Estimated by a model fitted to DFT

Compound & Space group & Case & Functional & Result \\
\hline
MgO & Fm-3m & antimony migration by the interstitial mechanism, rock-salt, charge +3 & surrogate HSE06 & activation energy for migration 2.12 eV \\
monoclinic ZrO2 & - & W interstitial carrying total charge +4 & ML-estimated r2SCAN & migration barrier 2.41 eV \\
NiSi & - & Fe_Ni-V_Ni pair, orthorhombic & surrogate r2SCAN & energy barrier for diffusion (excluding formation) 2.49 eV \\
ZnTe & - & Al_int [+3], zinc-blende & ML-r2SCAN & long-range migration barrier 1.04 eV \\
wurtzite BeO & - & vacancy-assisted La on Be sites (with V_Be) in the -1 charge state & ML-predicted r2SCAN & activation energy for migration 2.59 eV \\
cubic BN & - & Ge_int carrying total charge 0 & ML-predicted r2SCAN & migration barrier 2.1 eV \\
SnO & - & Pt(i) carrying total charge +2, tetragonal & ML-r2SCAN & activation energy for migration 1.11 eV \\
SiC & P63mc & interstitial cadmium diffusion, 4H, charge +2 & ML-predicted HSE06 & migration energy 1.29 eV \\
TaN & P-6m2 & Ga_N bound to a nearest-neighbour N vacancy, WC-type & ML-estimated r2SCAN & hopping barrier for long-range diffusion 5.06 eV \\
YOF & R-3m & Au migration by the interstitial mechanism, rhombohedral, charge +1 & estimated HSE06 & migration barrier 1.32 eV \\
YF3 & - & Ge atom at an interstitial site [+4], orthorhombic & ML-estimated r2SCAN & long-range migration barrier 1.94 eV \\
GaSb & - & Ti interstitial, q = +1, zinc-blende & ML-predicted r2SCAN & activation energy for migration 1.32 eV \\